Read every value below as a machine-learned estimate of what the stated method would give, not as a calculation or measurement. Some random noise has been added.

When Re(0001)/Pb-ended tetragonal perovskite-type PbTiO3(100) with F at 2.3 atoms per nm² between film and substrate (remark: this method failed a lab check: a work of adhesion's change between two substrates) is treated with ML-predicted r2SCAN+rVV10, the interfacial work of separation (both surfaces relaxed, impurity retained by the one that binds it more strongly) is about 0.98 J/m².
With exchange and correlation described by ML-predicted HSE06, the binding energy (cost of moving the two defects far apart, all species neutral) for the B adatom directly beside a single H atom replacing Se in monolayer MoSe2 is about 2.7 eV.
For Ru at a site normally held by Ti as a nearest neighbour of a single H interstitial in anatase TiO2 (remark: all defects neutral), the ML-predicted HSE06 pair binding energy is about 3.3 eV.
Entry for a complex of one Al atom in place of a host Ge atom and a single Mo interstitial at nearest-neighbour separation in germanium (remark: all defects neutral): ML-predicted HSE06 binding energy = 1.3 eV.
Here the relaxed separation work (lower of the values for leaving the impurity on the film or on the substrate) for a film of Rh(111) on β-NaFeO2-type LiGaO2(010) with Si at 10.0 atoms per nm² at the interface (remark: this method failed a lab check: a work of adhesion's change between two substrates) is given by ML-predicted r2SCAN+rVV10 as 1.3 J/m2.
